Machine-learning estimates, not calculations

According to ML-predicted r2SCAN+rVV10, a V3Sb(110) [Pm-3n]/CdSnAs2(110) [I-42d] junction (remark: this method failed a lab check: work of separation) has a work of separation of 3.43 J/m².

At the ML-predicted r2SCAN+rVV10 level, an Ir3Si(001) [I4/mcm]/ZnSnF6(01-12) [R-3] junction (remark: this method failed a lab check: work of separation) shows a work of separation of 0.63 J/m².

According to ML-predicted r2SCAN+rVV10, Fm-3m Rh(110) on P42/mnm SnO2(110) (remark: this method failed a lab check: work of separation) has a work of separation of 1.83 J/m².

According to ML-predicted r2SCAN+rVV10, Fm-3m LaS(100) on Fd-3m HfW2(100) has a work of separation of 2.16 J/m².

At the ML-predicted r2SCAN+rVV10 level, a Cu6Sn5(110) [C2/c]/Ca3BN3(110) [P4/mmm] junction (remark: this method failed a lab check: work of separation) shows a work of separation of 1.31 J/m².

According to ML-predicted r2SCAN+rVV10, a SnSe2(0001) [P-3m1]/YI3(0001) [R-3] junction has a work of separation of 0.19 J/m².

According to ML-predicted r2SCAN+rVV10, an AuSn(0001) [P63/mmc]/LaMg2(111) [Fd-3m] junction has a work of separation of 3.04 J/m².

At the ML-predicted r2SCAN+rVV10 level, a Mo2C(101) [Pbcn]/NbAs(101) [I41md] junction shows a work of separation of 3.92 J/m².